Estimates for ideal, clean interfaces

formula & functional & remark & work of separation (WoS) [J/m^2] \\
\hline
Al2SiO5(101) (andalusite structure)–CoAl(110) interface & ML-predicted r2SCAN+rVV10 & this method failed a lab check: a work of adhesion's change between two substrates & 1 \\
CaMoO4(112) (scheelite structure)–Ir(001) interface & ML-predicted r2SCAN+rVV10 & this method failed a lab check: a work of adhesion's change between two substrates & 1.1 \\